ML-DFT-r2SCAN predicts that ordered Ba₀.₂₅Ca₁.₇₅SiO₅ (Imm2) has an average LTC at 300 K excluding isotope scattering, from r2SCAN Boltzmann transport calculations of 1.86 W/(m·K).
ML-DFT-r2SCAN predicts that Ta₂B on top of diamond (111) has an interfacial energy per unit area (γ_int) of 3.58 J/m^2.
ML-DFT-r2SCAN gives a film of Pt₃V on a-Al₂O₃ (remark: a learned potential made the glass) an unrelaxed work of separation of 1.60 J/m^2.
ML-PBEsol+U predicts that Li₂Ni(PO₄)F (Pnma) has an electronic contribution to the dielectric constant of 2.97.
ML-r²SCAN+rVV10 predicts that As and Bi on each other's sites in BaAg2BiAs (P4/nmm) (charge: 0) has a formation energy of a pair of neighbouring anti-site defects of 0.43 eV.
ML-DFT-r2SCAN gives ZnGaInP₂Se(010) (Pmn2₁) a specific surface energy of 0.46 J/m^2.
ML-r²SCAN+rVV10 predicts that C₁₃H₁₆S (Cc) has an electron band mass of 4.8 m_e.
ML-HSE06+SOC gives a Si₁₋ₓGeₓ (x = 0.5625)/Si₁₋ₓGeₓ (x = 0.28125) heterostructure on Si(001) (remark: this method failed a lab check) a valence band step from Si₀.₇₁₈₇₅Ge₀.₂₈₁₂₅ to Si₀.₄₃₇₅Ge₀.₅₆₂₅ of 0.30 eV.
ML-DD-RSH-CAM with spin-orbit coupling gives ScZrPt₂SnBi (P-4m2) an estimated band gap Eg of 0.65 eV.
ML-r²SCAN+rVV10 gives Ca₃Al₃P₅ (R-3c) (remark: without LO-TO splitting) a maximum zone-center phonon frequency (no LO-TO splitting) of 470 1/cm.
ML-DFT-r2SCAN predicts that Ti₂GeRh₉ (Pm) has an estimated band gap Eg of 0.00 eV.
ML-DFT-r2SCAN gives a dilute As solute in iridium (Ir) (Fm-3m) a solution energy relative to the elemental solute of 1.61 eV.
ML-r²SCAN with HSE06 band edges gives VB₂ on top of β-Ga₂O₃ (-201) (remark: this method failed a lab check) a Schottky barrier to the conduction band of -0.08 eV.
ML-r²SCAN+rVV10 gives Cmcm YGe3(010) on F-43m GaAs(111)B (remark: this method failed a lab check) an ideal work of separation of 2.14 J/m^2.
ML-r²SCAN+U predicts that Mg₄TaNbV₃O₁₁ (P2₁/c) has a mh* of 6.4 m_e.
ML-r²SCAN+U+rVV10 gives Ca₇CuW₈O₃₂ (P6₃) a mh* of 12.7 m_e.
ML-r²SCAN+D3 gives melt-quenched amorphous Ga₄Si₂₂S₇₄ (remark: a learned potential made the glass) an estimated gap without tail states of 2.68 eV.
ML-DFT-r2SCAN predicts that Co₂NiSi₆ (Immm) has a K0 of 188 GPa.
ML-DFT-r2SCAN gives V_Ni⁰ in Ni₂₀GaB₁₄ (Fm-3m) (Ni-rich) an energy of formation of 0.98 eV.
ML-r²SCAN+rVV10 with HSE06 band edges predicts that the Os (0001)–ML InSe interface (remark: this method failed a lab check) has a Schottky barrier to the conduction band of 0.74 eV.
an ML model of an optimally tuned hybrid predicts that ordered Ge₀.₈₇₅Si₀.₁₂₅O₂ (Pc) has an estimated band gap Eg of 6.83 eV.
ML-DFT-r2SCAN predicts that YGa2 on In2AsP(110) has an interfacial energy per unit area (γ_int) of 0.09 J/m^2.
ML-r²SCAN on a learned potential's paths predicts that Ba migration by the vacancy mechanism in Ba2TiO4 (P21/c) (charge: 2, path: the easiest) has an activation energy for migration of 1.61 eV.
ML-DFT-r2SCAN predicts that Mo₄Ag₂C₅(10-1) (C2/m) has a DFT-r2SCAN adsorption energy of atomic oxygen of -0.12 eV.
ML-r²SCAN+rVV10 gives amorphous Ga25Ge12Se63 (remark: a learned potential made the glass) a Young's modulus (Y) of 27.5 GPa.
ML-DFT-r2SCAN predicts that SiO₂/HfO₂ (amorphous, oxide dipole layer with Mo/Sc = 75/25) (remark: a learned potential made the glass; this method failed a lab check; the HfO2 is largely crystalline) has a Vth shift of -0.197 V.
ML-DFT-r2SCAN gives the (121) surface of V4In5Al (P4/m) a workfunction of 4.27 eV.
ML-r²SCAN+rVV10 with HSE06 band edges gives a RuAl (100) (Pm-3m)/Na₂Se (110) (Fm-3m) Schottky contact (remark: this method failed a lab check) a Schottky barrier to the conduction band of 0.46 eV.
ML-r²SCAN+rVV10 with HSE06 band edges gives KH (100) (Fm-3m) grown on KAs (010) (P2₁2₁2₁) a valence band step from KAs to KH of -2.23 eV.
ML-DFT-r2SCAN gives a-Fe₄₆Co₃₃Ta₂₁ (remark: a learned potential made the glass; the modulus is about 15% above a fully relaxed glass's) a Young's modulus (Y) of 161 GPa.
ML-DFT-r2SCAN predicts that Lu₉Al₂GaO₁₈ (Pm) has an ion-clamped dielectric constant (r²SCAN) of 3.68.
ML-DFT-r2SCAN gives V_N⁰ in AcLuSc₉Al₉N₂₀ (Pmm2) (N-rich) an energy of formation of 2.94 eV.